A fitted model's guesses (not simulated directly):

Task: estimate the ML-r2SCAN with HSE06 band edges result for a N-for-O substitution (N_{O}) in H3LiO5S [Pna2_1] (remark: further charges may be stable).
Answer: E(1-/0) - E_VBM 2.2 eV